compound  space group  functional  room-temperature resistivity [μΩ-cm]
Rh2SbO6  P42/mnm  ML-r²SCAN  42
CaLaAg<sub>2</sub>  Pm-3m  ML-r²SCAN  26
Ti2TaCu6  P6/mmm  ML-r²SCAN  27
Hf<sub>3</sub>TaN<sub>4</sub>  P4/mmm  ML-r²SCAN  23
TlHf<sub>3</sub>N<sub>2</sub>  C2/m  ML-r²SCAN  54
Th<sub>5</sub>Ge<sub>9</sub>N<sub>4</sub>  Pnnm  ML-r²SCAN  61
Ir<sub>6</sub>Sn<sub>5</sub>Ba  P-62m  ML-r²SCAN  20
TiW<sub>2</sub>Cr  F-43m  ML-r²SCAN  15
PaNiAg<sub>4</sub>  Cmcm  ML-r²SCAN  31
WB  Cmcm  ML-PBEsol + SOC  14
Hf<sub>31</sub>Ta<sub>6</sub>V<sub>7</sub>C<sub>36</sub>  I4/mmm  ML-r²SCAN  37
La<sub>3</sub>Pd<sub>4</sub>Ag<sub>4</sub>  Immm  ML-r²SCAN  33
Mg<sub>2</sub>Al<sub>5</sub>  C2/c  ML-PBEsol + SOC  7
Ti<sub>2</sub>W<sub>5</sub>N<sub>8</sub>  Cmmm  ML-r²SCAN  42
NaTi<sub>10</sub>AgO<sub>8</sub>  R-3m  ML-r²SCAN  92
Si<sub>2</sub>Se<sub>3</sub>  P-3m1  ML-PBEsol + SOC  47
FeCoCuSnGe  Cm  ML-r²SCAN  42
Ba<sub>2</sub>CaBiPd<sub>3</sub>  Cm  ML-r²SCAN  64
Sc3MnCo2Si9  Pn-3  ML-PBEsol + SOC  104
HfSi<sub>7</sub>SnTe<sub>4</sub>Rh  P-6m2  ML-r²SCAN  45
LiMo<sub>2</sub>O<sub>6</sub>  P4<sub>2</sub>/mnm  ML-r²SCAN  74
Zr<sub>8</sub>C<sub>4</sub>N<sub>3</sub>  C2/m  ML-r²SCAN  24
Hf<sub>2</sub>NbIr  P4/mmm  ML-PBEsol + SOC  24
Hf3ZnGe2Rh3  Pnma  ML-r²SCAN  80
HfRhIrZn  F-43m  ML-PBEsol + SOC  11
Ca<sub>4</sub>LaBi<sub>5</sub>Sb  P6<sub>3</sub>/mmc  ML-GGA-PBEsol  53
LaSc<sub>2</sub>Ag<sub>2</sub>Sn<sub>2</sub>  R-3m  ML-r²SCAN  62
Sr<sub>7</sub>In<sub>4</sub>Ni<sub>3</sub>Pt  Cmcm  ML-r²SCAN  75
SnCoB<sub>2</sub>  Cmcm  ML-GGA-PBEsol  15
ordered ZrGe<sub>0.5</sub>Si<sub>1.5</sub>  Pmmn  ML-r²SCAN  19
La<sub>2</sub>Cu<sub>3</sub>Al<sub>5</sub>  P4mm  ML-r²SCAN  20
Pd<sub>3</sub>Sn  Pm-3m  ML-r²SCAN  28